Rough figures, taken from calculations and perturbed at random

Crystal, Space group, System, Method, Remark, Result
monoclinic HfO2, P21/c, Sc on Hf's site next to Ti on Hf's site, approximate HSE, -, charge-state transition level (−/0) referenced to the VBM 1.09 eV
ordered Hf0.5Zr0.5O2, Pc, "Al–La complex (Al_{Hf}–La_{Hf}), an ordered alloy", approximate HSE, the host may rearrange around Al_Hf–La_Hf(0), charge-state transition level (2−/0) referenced to the VBM 1.8 eV